Surrogate-model predictions for materials that may not exist (not simulated directly)

According to ML-r2SCAN+U, MnGe(SO4)3 [R3c] has a mean phonon frequency of 521 cm-1.